According to ML-r2SCAN+rVV10, Ga(010) on a Mo2C(111) (ζ-Fe2N structure) substrate (remark: this method failed a lab check) has an interfacial cleavage energy of 2.88 J m⁻².
At the ML-r2SCAN+rVV10 level, Pb(111) on B-ended W2B(001) (CuAl2 structure) (remark: this method failed a lab check) shows an interfacial cleavage energy of 1.47 J m⁻².
At the ML-r2SCAN+rVV10 level, TiN(001) on B-ended NbB2(0001) (aluminium diboride structure) (remark: this method failed a lab check) shows an interfacial cleavage energy of 2.32 J m⁻².
At the ML-r2SCAN+rVV10 level, Ru(0001) on a Si-terminated La2SiO5(010) (X1 oxyorthosilicate structure) substrate (remark: this method failed a lab check) shows an interfacial cleavage energy of 1.13 J m⁻².